{"compound": "TiNiPdCu", "space_group": "#119", "method": "ML-r²SCAN", "S-wave velocity VS [km s⁻¹]": 2.9}